# A fitted model's guesses (not calculations)

Within ML-HSE06 with spin-orbit coupling, K3Bi2ScS6 (space group C2/m) is found to have an estimated band gap of 2.39 eV.
Within ML-r²SCAN with HSE06 band edges, Si(110) contacted by CoGa$_{3}$ (remark: this method failed a lab check) is found to have an electron barrier of 0.55 eV.
Ga$_{10}$Cu$_{2}$GeS$_{17}$ (space group P$\bar{1}$, triclinic) was studied in ML-DFT (r2SCAN), where its hole mass equals 3.3 m_e.
Within ML-r²SCAN+rVV10, ZrZn$_{4}$SiSnPt$_{4}$ (space group P$\bar{1}$, triclinic) is found to have an energy of formation of -0.64 eV per atom.
Zr2Nb7Pb (space group R-3m) was studied in ML-DFT (r2SCAN), where its plasma frequency equals 3.79 eV.
a Ti$_{8}$C$_{5}$(01$\bar{1}$2) (R$\bar{3}$m)/BaTiO$_{3}$(110) (P4mm) Schottky contact was studied in ML-r²SCAN+rVV10 with HSE06 band edges (remark: this method failed a lab check), where its electron barrier equals -0.01 eV.
Zr in Ag at 900 K was studied in ML-DFT (r2SCAN), where its free energy of segregation to grain boundaries equals -0.12 eV.
CsLaS$_{2}$ (cesium lanthanum sulfide) (space group R$\bar{3}$m, rhombohedral) was studied in ML-r²SCAN+rVV10 (remark: without LO-TO splitting), where its top optical phonon equals 252 cm⁻¹.